# Properties predicted by machine learning for real and hypothetical materials (not first-principles results)

When RaCa2Cl3F3 [C2/m] is calculated with ML-r2SCAN+rVV10, the hole DOS effective mass is 5.4 mₑ.
When VMoC [#156] is calculated with ML-r²SCAN, the E is 385 GPa.